Estimates, from a fitted model

For each compound: ML-estimated specific electrical resistance [μΩ cm]; ML-estimated total thermal conductivity [W/(m K)]; ML-estimated enthalpy of formation [eV/atom]; ML-estimated Debye temperature [K]; ML-estimated linear thermal expansion coefficient [10⁻⁶/K]
Cr2Ho | 79 4.8 0.05 280 10.0
LuSi2Ru3 | 74 15 -0.73 400 8.4
Fe4O | 74 14 -0.40 310 8.7
IrCe | 74 13 -0.8 160 8.0
Co2Fe8Sr3Si8 | 93 5.2 -0.38 430 12.0
Pr3.92Eu0.08Ni3O10 | 554 2.5 -2.7 410 12.4
NiAl2 | 9.1 90 -0.47 490 11.9
YCa2B2C | 68 11 -0.44 460 8.5
PrGePd3 | 83 10 -0.8 230 13.5
Ca3Zr3N | 44.7 10 -0.51 290 12.9
Nb2Yb6Sb3P | 146 1.4 -1.0 200 13.7
LaAl0.48Si1.52 (space group I41/amd, #141) | 55 11 -0.71 380 12.1
Ga5Ca6N | 62 13 -0.60 330 18.9
TiNaO | 89 7.6 -1.8 480 18.1
Ba2Ru3N9 (space group Im-3) | 154 7.6 -0.09 340 10.2
SnCuAs (space group P4/nmm, #129) | 54 16 -0.06 220 14.7
SnAu2Lu | 28.3 27 -0.67 160 16.7
Eu2I | 173 1.2 -1.3 130 29.0
Sn2Ru2Nd | 41.9 21 -0.50 250 10.8
TaPd2Cu2Lu | 26.8 30 -0.44 280 11.5
RhYAs | 149 7.0 -1.2 290 12.1
BiPt2 | 73 11 -0.16 180 11.4
CoCaGe3 | 44.9 19 -0.42 310 15.1
Sr2Ni7Se6 | 70 10 -0.70 260 16.2